## non-crystalline Ga0.27Si0.06Te0.67
ML-r2SCAN+rVV10 results
remark: a learned potential made the glass
ΔEf: -0.16 eV atom⁻¹

## AgMg2S4Tl (I-42m), antisite magnesium on the thallium sublattice (Mg_Tl)
ML-r2SCAN with HSE06 band edges results
remark: further charges may be stable
acceptor ionization energy (0/-1): 0.46 eV

## Al2Cu2Ti3Zr (P4/mmm)
ML-r2SCAN results
estimated band gap: 0.00 eV

## CeN4Nb2 (Pnma), (101) surface plane
ML-PBEsol results
vacuum work function: 3.42 eV

## bilayer 1T-VCd2
ML-r2SCAN+rVV10 results
remark: this method failed a lab check
work of adhesion (Wad): 0.395 J/m²

## Na5GaV2O8 (P1), (010) surface
ML-r2SCAN results
γ_surf: 0.61 J/m²

## magnesium telluride (MgTe) (P2/m), neutral vacant magnesium site (Va_Mg), Mg-rich
ML-r2SCAN+rVV10 results
formation energy E_f: 3.59 eV

## non-crystalline Ta0.53Y0.34Ti0.07P0.06O2.125
ML-r2SCAN+rVV10 results
remark: a learned potential made the glass
density (d): 6.60 g/cm^3